Surrogate-model predictions

With ML-estimated HSE06, we obtain for a Cd_Hf substitution next to a vacancy on the oxygen site in ferroelectric orthorhombic HfO2 a binding energy (attraction positive) for Cd_Hf(-2) + v_O(-2) → Cd_Hf–v_O(-4) of 0.47 eV.